{"formula": "Al0.875Ga0.125As0.875Sb0.125/GaAs0.625Sb0.375 on GaAs(001)", "xc": "ML-HSE06+SOC", "remark": "this method failed a lab check", "CBO (GaAs0.625Sb0.375 relative to Al0.875Ga0.125As0.875Sb0.125) [eV]": 0.0}
{"formula": "AlGaP (75% Al)/GaAsP (50% P) heterojunction, (001) orientation, at the in-plane lattice constant of GaP", "xc": "ML-HSE06+SOC", "remark": "this method failed a lab check", "CBO (GaAs0.5P0.5 relative to Al0.75Ga0.25P) [eV]": 0.5}
{"formula": "In0.1875Al0.3125Ga0.5As0.375P0.625/InAlP (31.25% In) heterojunction, (001) orientation, at the in-plane lattice constant of GaAs", "xc": "ML-HSE06+SOC", "remark": "this method failed a lab check", "CBO (In0.3125Al0.6875P relative to In0.1875Al0.3125Ga0.5As0.375P0.625) [eV]": -0.3}
{"formula": "AlSb/InP heterojunction, (001) orientation, at the in-plane lattice constant of InP", "xc": "ML-HSE06+SOC", "remark": "this method failed a lab check", "CBO (InP relative to AlSb) [eV]": -0.6}
{"formula": "ZnSe/AlPSb (18.75% Sb) heterojunction, (110) orientation, at the in-plane lattice constant of GaP", "xc": "ML-HSE06+SOC", "remark": "this method failed a lab check", "CBO (AlP0.8125Sb0.1875 relative to ZnSe) [eV]": -0.5}
{"formula": "InSb/InGaSb (12.5% In) heterojunction, (001) orientation, at the in-plane lattice constant of InP0.1875Sb0.8125", "xc": "ML-HSE06+SOC", "remark": "this method failed a lab check", "CBO (In0.125Ga0.875Sb relative to InSb) [eV]": -0.1}
{"formula": "AlGaP (37.5% Al)/AlAsP (75% P) heterojunction, (001) orientation, at the in-plane lattice constant of InP", "xc": "ML-HSE06+SOC", "remark": "this method failed a lab check", "CBO (AlAs0.25P0.75 relative to Al0.375Ga0.625P) [eV]": 0.0}
{"formula": "AlAsSb (12.5% Sb)/In0.25Al0.375Ga0.375As heterojunction, (001) orientation, at the in-plane lattice constant of GaAs", "xc": "ML-HSE06+SOC", "remark": "this method failed a lab check", "CBO (In0.25Al0.375Ga0.375As relative to AlAs0.875Sb0.125) [eV]": 0.1}